Surrogate-model predictions

monoclinic HfO2 [P21/c], nearest-neighbour configuration of an empty O lattice site and Br on the O sublattice by ML-HSE06 -> stabilization energy of the pair in Br_O(-1) + v_O(0) → Br_O–v_O(-1) 1.12 eV
Si [Fd-3m], vacancy-mediated Cu_Si (V_Si partner) in the 0 charge state, diamond-cubic by ML-HSE06 -> migration barrier 1.06 eV